| formula | space group | system | functional | remark | result |
|---|---|---|---|---|---|
| AgMg2InTe4 | I-42m | Fe on Mg's site | ML-r²SCAN+rVV10 with HSE06 band edges | further charges may be stable | acceptor level (0/-) above Ev 1.92 eV |
| Ag (110)/ML HfS2 contact | - | - | ML-r²SCAN+rVV10 with HSE06 band edges | this method failed a lab check | φBn 0.23 eV |
| orthorhombic BaThS3 | Pnma | (010) facet | ML-r²SCAN+rVV10 | - | IP 5.15 eV |
| Cs3NbS4 | I-43m | Cs migration by the interstitial mechanism, charge: 1, path: the easiest | ML-HSE06 on a learned potential's paths | - | migration energy 0.11 eV |